# Estimates from a network trained on simulations (not simulated directly)

ML-r2SCAN with HSE06's shift run on a-Zr24.9La10.2O65 (remark: a learned potential made the glass; this method failed a lab check) finished: predicted optical band gap (Tauc) = 5.18 eV
ML-r2SCAN with HSE06's shift run on a-Si27.3Mg9.1O63.6 (remark: a learned potential made the glass; this method failed a lab check) finished: predicted optical band gap (Tauc) = 6.47 eV
ML-r2SCAN with HSE06's shift run on amorphous Sc86La11Si3 oxynitride with 28% N (remark: a learned potential made the glass; this method failed a lab check) finished: predicted optical band gap (Tauc) = 3.61 eV
ML-r2SCAN with HSE06's shift run on a-Bi26Si11.7O62.3 (remark: a learned potential made the glass; this method failed a lab check) finished: predicted optical band gap (Tauc) = 3.66 eV